These calculated values have been blurred a little, so none is exact.

For the per-defect segregation energy of a Σ17(530) grain boundary in Mo with C in hole 2, approximate r2SCAN (VASP, on a learned potential's structure, cutoff ev: 450, mesh ang: 32, semicore: True) yields -2.39 eV.
With the approximate r2SCAN functional, the per-defect segregation energy for a (21-30) grain boundary in Ru with its tight atom taken out works out to about -2.56 eV.
Approximate r2SCAN per-defect segregation energy for a Σ = 9 (114) CSL boundary in cobalt (second configuration) doped interstitially with F at both site 1 and site 3: about -1.9 eV.
In this work, the per-defect segregation energy for a Σ5(310) grain boundary in Ir with Cl for its roomy atom at the approximate r2SCAN (Ansatz, on a learned potential's structure, grain ang: 16, mesh ang: 40, relaxed ang: 11) level is -2.60 eV.
The per-defect segregation energy for a (11-22) grain boundary in Ru with S at interstitial site 2 and a vacancy at the expanded site, according to approximate LDA (VASP, on a learned potential's structure), is -1.9 eV.
If approximate r2SCAN (Ansatz, on a learned potential's structure, mesh ang: 32) is used for a Σ3(111) grain boundary in W with H in hole 1, the resulting per-defect segregation energy is -0.7 eV.
Approximate r2SCAN (Ansatz, on a learned potential's structure, cutoff ev: 700, mesh ang: 32) puts the per-defect segregation energy for a (10-11) grain boundary in ruthenium with oxygen occupying interstitial position 2 at about -1.5 eV.
Approximate r2SCAN (VASP, on a learned potential's structure, coarse mesh) per-defect segregation energy for the Mo Σ27(552) GB with interstitial C at site 2 and S substituting for Mo at the compressed site: -2.4 eV.
If approximate r2SCAN (VASP, on a learned potential's structure, coarse mesh) is used for the Rh Σ11(113) grain boundary with O at interstitial site 1, the resulting per-defect segregation energy is about -1.36 eV.
The approximate r2SCAN prediction for the per-defect segregation energy of the W Σ3(112) CSL boundary with C solute in interstitial void no. 1 (2-fold simulation cell) is about -1.99 eV.
Estimated per-defect segregation energy for the F-decorated Σ3(111) GB in W (interstitial position 1) (approximate r2SCAN (VASP, on a learned potential's structure, coarse mesh)): about -2.31 eV.
At the approximate r2SCAN (VASP, on a learned potential's structure, grain ang: 14, mesh ang: 32, relaxed ang: 10) level, the per-defect segregation energy for the Ir Σ5(210) STGB with S_Ir at the loose site is about -2.28 eV.
